Within ML-r2SCAN with HSE06 band edges, Au2Bi on GaN(10-10) (remark: this method failed a lab check) is found to have an electron barrier height of 1.13 eV.

Within ML-HSE06+SOC, the junction between Al0.5Ga0.5N and In0.125Al0.5Ga0.375N (substrate: AlN(0001)) (remark: this method failed a lab check) is found to have a conduction-band offset (In0.125Al0.5Ga0.375N minus Al0.5Ga0.5N) of -0.51 eV.

Within ML-DFT-HSE06, Pb3MoO6 (R3) is found to have a static k value of 34.4.

Within ML-r2SCAN+rVV10 with HSE06 band edges, tetragonal InGaAs2(001) [zincblende (100)] with an orthorhombic FeSe2(101) overlayer is found to have a valence-band offset (FeSe2 minus InGaAs2) of -0.40 eV.

Within ML-r2SCAN+rVV10 with HSE06 band edges, P63/mmc Cd(0001) on P21/m ZrS3(001) (remark: this method failed a lab check) is found to have an electron barrier height of 0.19 eV.

Within ML-HSE06+SOC, the junction between In0.1875Al0.8125As0.6875Sb0.3125 and AlAs (substrate: Ge(110)) (remark: this method failed a lab check) is found to have a valence-band offset (In0.1875Al0.8125As0.6875Sb0.3125 minus AlAs) of 0.81 eV.

Within ML-r2SCAN+rVV10, the (001) surface plane of C17H14O4 (P-1) is found to have a γ_surf of 0.11 J/m².

orthorhombic Cu2GeTe3(010) on cubic BP(110) was studied in ML-r2SCAN+rVV10 with HSE06 band edges (remark: this method failed a lab check), where its electron barrier height equals 1.25 eV.

Within ML-RPBE, the (100) surface of PdSbSe (P213) is found to have a *CO adsorption energy ΔE from RPBE of -0.22 eV.

the junction between AlAs0.9375P0.0625 and In0.875Al0.125As (substrate: In0.875Al0.125As(001)) was studied in ML-HSE06+SOC (remark: this method failed a lab check), where its valence-band offset (AlAs0.9375P0.0625 minus In0.875Al0.125As) equals -0.18 eV.

Within ML-DFT-r2SCAN, Sr4Zn2Cu3Rh (I4/mmm) is found to have a predicted energy band gap of 0.00 eV.

A cobalt substitutional on gallium in GaAl3N4 (Pm) was studied in ML-r2SCAN with HSE06 band edges (remark: further charges may be stable), where its (−/0) thermodynamic transition level above the valence band edge equals 2.50 eV.

amorphous Ti76W24 oxide was studied in ML-r2SCAN+rVV10 (remark: a learned potential made the glass), where its mass density equals 4.68 g/cm³.

A dilute V solute in fcc Pt was studied in ML-DFT-r2SCAN, where its heat of solution with respect to the pure elemental solute equals -2.62 eV.

The (210) surface of RuB2 (Pnma) was studied in ML-RPBE, where its E_ads(N) from RPBE equals -0.32 eV.

Ga18Se82 glass (at.%) was studied in ML-r2SCAN+D3 (remark: a learned potential made the glass), where its form. energy equals -0.18 eV atom⁻¹.